Estimates, from a fitted model

For each compound: ML-estimated band gap [electron-volts]; ML-estimated ε_∞; ML-estimated mean atomic volume [Å³]
CsPbI₀.₇₇Br₂.₂₃ is 2.23 4.42 41
Ti0.89Sn0.11O2 [I41/amd] is 3.16 5.8 11.1
SrCuS₂O₆ is 3.05 2.86 14.0
Sr₂B₁₁H₇O₂₂ is 5.95 2.54 9.6
Cs₂Nd₂SiSe₆ is 2.41 5.1 32
Zn0.56S0.7Ga0.44P0.3 is 2.64 6.4 20
CsTe₃Sn is 0.92 7.3 41
Yb2Ho2B2O9 is 4.32 3.41 11.8